ML estimates for real and hypothetical materials (not first-principles results)

Ni$_{3}$Zn on an a-Al$_{2}$O$_{3}$ substrate was studied in ML-r2SCAN (remark: a learned potential made the glass), where its unrelaxed interfacial separation energy per unit area equals 1.28 J m-2.
CaTl on an a-SiO$_{2}$ substrate was studied in ML-r2SCAN (remark: a learned potential made the glass), where its unrelaxed interfacial separation energy per unit area equals 1.92 J m-2.